At the ML-r2SCAN+rVV10 level, In₂NiSb₃ (space group P3, trigonal) shows an imaginary part of the interband dielectric function at 0.5 eV of 59.